Crystal  Space group  Functional  V-number
orthorhombic AsF5  Pnma  ML-r2SCAN+rVV10 shifted to the HSE06 gap  94
Li2Mn2P4S7O7  P1  ML-r2SCAN+U shifted to the HSE06 gap  21.8
monoclinic Sr4BiO13As3  P21/m  ML-r2SCAN shifted to the HSE06 gap  39.4
C13H10ClN3O2  P-1  ML-r2SCAN+rVV10 shifted to the HSE06 gap  14.7
monoclinic Mg3Ca6Li4P4H10  Pm  ML-r2SCAN shifted to the HSE06 gap  9.8
trigonal V2FeNa2RbO8  P-3  ML-r2SCAN+U shifted to the HSE06 gap  18.1
orthorhombic zinc magnesium nickel fluoride ZnMgNi2F8  Cmmm  ML-r2SCAN+U shifted to the HSE06 gap  79
CsBi(SiO3)2  C2/m  ML-r2SCAN shifted to the HSE06 gap  38.5
monoclinic CoKPCl6  C2  ML-r2SCAN+U+rVV10 shifted to the HSE06 gap  25.9
cubic rubidium manganese iodide Rb4Mn3I10  P213  ML-r2SCAN+U+rVV10 shifted to the HSE06 gap  19.8
rhombohedral zinc cobalt tungsten oxide Zn2CoWO6  R3  ML-r2SCAN+U shifted to the HSE06 gap  15.5
trigonal cesium lithium copper fluoride Cs2LiCuF6  P-3m1  ML-r2SCAN shifted to the HSE06 gap  33.7
triclinic C11H10O2  P-1  ML-r2SCAN+rVV10 shifted to the HSE06 gap  16.1
tetragonal lithium strontium fluoride Li3Sr2F7  I4/mmm  ML-r2SCAN shifted to the HSE06 gap  109
orthorhombic RhCaSrSbO6  P222  ML-r2SCAN shifted to the HSE06 gap  11.8
trigonal Rb2Si2Ge2O7  P-3m1  ML-r2SCAN shifted to the HSE06 gap  28.9